A fitted model's guesses for possibly hypothetical materials:

[ML-r²SCAN+rVV10] orthorhombic Si₂N₂O (010)/trigonal La₂O₂S (0001) stack (remark: this method failed a lab check): ideal work of separation = 2.34 J/m^2
[ML-r²SCAN+rVV10] orthorhombic LaYO₃ (001)/hexagonal WSe₂ (0001) stack (remark: this method failed a lab check): ideal work of separation = 0.41 J/m^2
[ML-r²SCAN+rVV10] P63/mmc Mg(0001) on R-3m Ge4As2Te7(0001) (remark: this method failed a lab check): ideal work of separation = 0.57 J/m^2
[ML-r²SCAN+rVV10] tetragonal TiGa₃ (001)/orthorhombic MgGeN₂ (010) stack (remark: this method failed a lab check): ideal work of separation = 2.39 J/m^2